At the ML-r2SCAN level, a-SiO2/a-HfO2 (oxide layer: 75% Ba + 25% Ga) (remark: a learned potential made the glass; this method failed a lab check; the HfO2 is largely crystalline) shows a threshold shift of -1.06 V.
At the ML-r2SCAN level, amorphous SiO2/HfO2 with a dipole layer of Nb oxide (3.6×10¹⁴ cations/cm²) (remark: a learned potential made the glass; this method failed a lab check; the HfO2 is largely crystalline) shows a threshold shift of -0.24 V.
At the ML-r2SCAN level, a-SiO2/a-HfO2 (oxide layer: 75% Bi + 25% Ce) (remark: a learned potential made the glass; this method failed a lab check; the HfO2 is largely crystalline) shows a threshold shift of -0.64 V.
At the ML-r2SCAN level, a-SiO2/a-HfO2 (oxide layer: 50% Ac + 50% P) (remark: a learned potential made the glass; this method failed a lab check; the HfO2 is largely crystalline) shows a threshold shift of -0.50 V.
At the ML-r2SCAN level, a-SiO2/a-HfO2 (oxide layer: 75% W + 25% In) (remark: a learned potential made the glass; this method failed a lab check; the HfO2 is largely crystalline) shows a threshold shift of -0.21 V.
According to ML-r2SCAN, an amorphous SiO2/HfO2 gate stack with 10.9×10¹⁴ cations/cm² in its 50% B–50% Ca oxide dipole layer (remark: a learned potential made the glass; this method failed a lab check; the HfO2 is largely crystalline) has a threshold shift of -0.60 V.
At the ML-r2SCAN level, a-SiO2/a-HfO2 (oxide layer: 75% Cs + 25% Y) (remark: a learned potential made the glass; this method failed a lab check; the HfO2 is largely crystalline) shows a threshold shift of -1.79 V.
At the ML-r2SCAN level, a-SiO2/a-HfO2 (oxide layer: 75% O + 25% Sn) (remark: a learned potential made the glass; this method failed a lab check; the HfO2 is largely crystalline) shows a threshold shift of -0.44 V.
According to ML-r2SCAN, a-SiO2/a-HfO2 (oxide layer: 75% Mo + 25% Mg) (remark: a learned potential made the glass; this method failed a lab check; the HfO2 is largely crystalline) has a threshold shift of -0.25 V.
According to ML-r2SCAN, an amorphous SiO2/HfO2 gate stack with 3.6×10¹⁴ cations/cm² in its 50% Lu–50% U oxide dipole layer (remark: a learned potential made the glass; this method failed a lab check; the HfO2 is largely crystalline) has a threshold shift of -0.10 V.
According to ML-r2SCAN, a-SiO2/a-HfO2 (oxide layer: 75% Nd + 25% Ta) (remark: a learned potential made the glass; this method failed a lab check; the HfO2 is largely crystalline) has a threshold shift of -0.43 V.
At the ML-r2SCAN level, a-SiO2/a-HfO2 (oxide layer: 75% Tc + 25% Tm) (remark: a learned potential made the glass; this method failed a lab check; the HfO2 is largely crystalline) shows a threshold shift of -0.19 V.
According to ML-r2SCAN, an amorphous SiO2/HfO2 gate stack with 10.9×10¹⁴ cations/cm² in its 50% P–50% V oxide dipole layer (remark: a learned potential made the glass; this method failed a lab check; the HfO2 is largely crystalline) has a threshold shift of -0.39 V.
According to ML-r2SCAN, a stack with B oxide between amorphous SiO2 and amorphous HfO2 (remark: a learned potential made the glass; this method failed a lab check; the HfO2 is largely crystalline) has a threshold shift of -0.14 V.
According to ML-r2SCAN, a-SiO2/a-HfO2 (oxide layer: 50% Al + 50% Hg) (remark: a learned potential made the glass; this method failed a lab check; the HfO2 is largely crystalline) has a threshold shift of -0.46 V.
At the ML-r2SCAN level, a-SiO2/a-HfO2 (oxide layer: 50% Bi + 50% Pr) (remark: a learned potential made the glass; this method failed a lab check; the HfO2 is largely crystalline) shows a threshold shift of -0.69 V.
According to ML-r2SCAN, amorphous SiO2/HfO2 with an oxide layer of 75% Tl and 25% La (remark: a learned potential made the glass; this method failed a lab check; the HfO2 is largely crystalline) has a threshold shift of -1.06 V.
According to ML-r2SCAN, a-SiO2/a-HfO2 (oxide layer: 50% Li + 50% Mo) (remark: a learned potential made the glass; this method failed a lab check; the HfO2 is largely crystalline) has a threshold shift of -0.76 V.
According to ML-r2SCAN, a-SiO2/a-HfO2 (oxide layer: 50% Be + 50% W) (remark: a learned potential made the glass; this method failed a lab check; the HfO2 is largely crystalline) has a threshold shift of 0.01 V.
According to ML-r2SCAN, amorphous SiO2/HfO2 with an oxide layer of 50% Bi and 50% La, at 10.9×10¹⁴ cations/cm² (remark: a learned potential made the glass; this method failed a lab check; the HfO2 is largely crystalline) has a threshold shift of -0.71 V.
At the ML-r2SCAN level, a-SiO2/a-HfO2 (oxide layer: 75% Lu + 25% Ba) (remark: a learned potential made the glass; this method failed a lab check; the HfO2 is largely crystalline) shows a threshold shift of -0.58 V.
According to ML-r2SCAN, a-SiO2/a-HfO2 (oxide layer: 75% Ti + 25% Sc) (remark: a learned potential made the glass; this method failed a lab check; the HfO2 is largely crystalline) has a threshold shift of -0.07 V.
At the ML-r2SCAN level, a stack with Rb oxide between amorphous SiO2 and amorphous HfO2 (remark: a learned potential made the glass; this method failed a lab check; the HfO2 is largely crystalline) shows a threshold shift of -2.19 V.
According to ML-r2SCAN, amorphous SiO2/HfO2 with an oxide layer of Ge, at 10.9×10¹⁴ cations/cm² (remark: a learned potential made the glass; this method failed a lab check; the HfO2 is largely crystalline) has a threshold shift of -0.06 V.